Surrogate-model predictions for possibly hypothetical materials

compound	symmetry	system	theory	remark	result
amorphous tantalum bismuth barium oxide (Bi/(Ta+Bi+Ba) = 0.3, Ba/(Ta+Bi+Ba) = 0.2)	-	-	ML-r2SCAN+rVV10	a learned potential made the glass	modulus of elasticity in tension 58 GPa
Ca$_3$NiO$_4$	Cmmm, orthorhombic	-	ML-r2SCAN+U	-	average electron effective mass 3.7 mₑ
CuRh2Te4	Fd-3m	(311) surface	ML-r2SCAN	-	surface energy 0.68 J m-2
a-Si–Te–Se (25 at.% Si, 28 at.% Te and 47 at.% Se)	-	-	ML-r2SCAN with HSE06's shift	a learned potential made the glass; this method failed a lab check	estimated Tauc band gap 1.39 eV
RbNaUSe$_3$	Cmcm, orthorhombic	-	ML-r2SCAN+rVV10	-	effective hole mass 6.3 mₑ
Ce2V7Te8Cl7O30	P-1	-	ML-PBE0	-	ε$_s$ 13.9
In$_2$AlSbP$_3$H$_3$	Cmc2$_1$, orthorhombic	-	ML-HSEsol	-	ion-clamped dielectric constant 7.74
amorphous germanium titanium silicon niobium oxide (Ti/(Ge+Ti+Si+Nb) = 0.25, Si/(Ge+Ti+Si+Nb) = 0.21, Nb/(Ge+Ti+Si+Nb) = 0.03)	-	-	ML-r2SCAN	a learned potential made the glass	ε$_s$ 7.36
Mg$_{0.0625}$Cd$_{0.9375}$Te/Mg$_{0.3125}$Cd$_{0.6875}$Te heterostructure, pseudomorphic on Zn$_{0.125}$Cd$_{0.875}$Te(001)	-	-	ML-HSE06 + SOC	this method failed a lab check	E$_v$(Cd$_{0.9375}$Mg$_{0.0625}$Te) - E$_v$(Cd$_{0.6875}$Mg$_{0.3125}$Te) 0.17 eV
calcium iodide	Pnma, orthorhombic	-	ML-r2SCAN	-	E$_{form}$ -1.85 eV/atom
Al$_2$O$_3$ covered by ZrZn, with 7 O/nm² at the interface	-	-	ML-r2SCAN	a learned potential made the glass; this method failed a lab check	EWF 4.08 eV
Ge/AlP$_{0.375}$As$_{0.625}$ heterostructure, pseudomorphic on GaAs(110)	-	-	ML-HSE06 + SOC	this method failed a lab check	E$_c$(AlAs$_{0.625}$P$_{0.375}$) - E$_c$(Ge) -0.11 eV
amorphous Ta53Fe28Bi15Hf4 oxide	-	-	ML-r2SCAN+rVV10	a learned potential made the glass	formation energy relative to the pure elements -2.68 eV/atom
Ti$_{0.2}$Ge$_{0.8}$O$_2$/ML MoS$_2$	-	-	ML-r2SCAN with hybrid band edges	a learned potential made the glass; this method failed a lab check	CBO (barrier for electrons) 1.13 eV
KSb$_4$F$_{13}$	I4/m, tetragonal	-	ML-r2SCAN	-	bulk modulus B$_0$ 22.3 GPa
Cu$_2$CdSnS$_4$ (001) on an InS (100) substrate, lattice match 2	-	-	ML-r2SCAN+rVV10	this method failed a lab check	ideal work of separation 0.38 J m-2
Zn$_2$MnAg	P4/mmm, tetragonal	-	ML-r2SCAN	-	unscreened plasma frequency 6.05 eV
Hf$_6$P$_5$	C2/m, monoclinic	-	ML-r2SCAN	-	estimated band-gap energy 0.00 eV
Sb (0001) deposited on LiYF$_4$ (101)	-	-	ML-r2SCAN+rVV10	this method failed a lab check	ideal work of separation 0.19 J m-2
amorphous Sb21Ga5Si6Te61Se7	-	-	an ML model of a learned potential	-	mass density 5.49 g/cm³
Hg in Mo at 550 K	-	-	ML-r2SCAN	-	grain boundary segregation free energy -1.29 eV
ScTaO4	P2/c	-	ML-r2SCAN	-	ε$_s$ 21.2
Bi$_3$Sn(111) surface	Pm$\bar{3}$m, cubic	-	an ML model of the study of adsorption in HSE06+D4 (starting from r2SCAN's structures)	-	HSE06+D4 adsorption energy of oxygen 1.15 eV
MgHg$_2$TeSe$_2$	R3, rhombohedral	-	ML-r2SCAN	-	average LTC at 300 K excluding isotope scattering, from r2SCAN Boltzmann transport calculations 0.54 W/(m·K)
Rb$_2$KB$_6$O$_{10}$Br	Cm, monoclinic	-	ML-r2SCAN	-	E$_{form}$ -2.54 eV/atom
Cu$_3$As$_4$S$_3$Br$_3$	Pc, monoclinic	$\mathrm{Se_{Br}}$	ML-DD-RSH-CAM	further charges may be stable	acceptor ionization energy (0/1-) 1.36 eV
CuIn$_2$PS$_2$	I$\bar{4}$m2, tetragonal	$\mathrm{C_{P}}$, in the growth limit that most favours this defect	ML-r2SCAN with HSE06 band edges	further charges may be stable	defect formation energy at mid-gap 2.33 eV
Ni2CuPt3	P-3m1	(01-13) surface	ML-r2SCAN	-	surface energy 1.80 J m-2
Mg$_2$ZnO$_2$Se	R3m, rhombohedral	-	ML-r2SCAN	-	bulk modulus B$_0$ 99 GPa
a-Ti–Te (27 at.% Ti and 73 at.% Te)	-	-	ML-r2SCAN with HSE06's shift	a learned potential made the glass; this method failed a lab check	estimated Tauc band gap 0.99 eV
amorphous Sc0.5Si0.5O1.07N0.46 on GaP	-	-	ML-r2SCAN with hybrid band edges	a learned potential made the glass; this method failed a lab check	CBO (barrier for electrons) 1.78 eV
BiSc$_{0.5}$Al$_{0.5}$O$_3$/KTaO$_3$ heterostructure, pseudomorphic on PrScO$_3$(001)	-	-	an ML model of a dielectric-dependent hybrid + SOC	this method failed a lab check	E$_c$(KTaO$_3$) - E$_c$(BiAl$_{0.5}$Sc$_{0.5}$O$_3$) -0.09 eV